Estimates, from a fitted model

Columns: ML-estimated volume per atom [Å^3]; ML-estimated microhardness [gigapascals]
NaNbS6 21.5 1.98
Cu2Fe2Ge4S13 20.6 2.80
Nb3P 16.25 11.0
Na2SnC4N4 18.88 1.34
TmMgPd 21.0 3.79
BaCuSb 28.8 2.64
R-3c Na4Ge3Pt2O12 12.44 5.3
YbAu3I7 (R-3c, No. 167) 36.2 0.85
SeAsAgH2O3 13.73 1.69
Sr4As2F3 23.2 3.56
Na3CoTeO8 12.40 3.48
V3Se2F4 14.73 4.94
LaZn6BrO7 14.15 4.36
Ti9Te2 18.08 4.69
Sc2Ru 19.41 3.22
Cs2Zn3H2Se3O12Cl4 (Cmc2_1, No. 36) 18.55 1.48
C7H6F2BrCl 12.53 1.20
Zr2Co3Cu 14.37 10.6
CaLa2ZnO5 14.09 7.0
Co(BrO3)2 (P2_1, No. 4) 14.79 2.58
Rb3SbO3 23.7 1.40
Na3Cu15AsS (P2_12_12_1, No. 19) 14.27 3.56
NbH6SeN3 11.36 1.82
PLiTeO7 11.65 4.37
Ag3Nd2Ga3S9 21.5 2.88
Sr3As2S8 24.8 2.04
K2RePb3SeO7 20.1 2.10
KDyTiO4 13.83 5.8
C16.04Ir0.96H27S 8.86 1.71
RbFe0.8Al2.2F10 13.28 4.20
AgTeTi 21.0 2.08
Ba2ZnWS6 24.1 2.93